Estimated by a model fitted to DFT

1. monoclinic HfO2 (P21/c), interstitial Fe as a nearest neighbour of a single C atom replacing Hf: estimated HSE06 binding energy (positive if they attract) (C_Hf(-3) + Fe_i(0) → C_Hf–Fe_i(-3)) 2.63 eV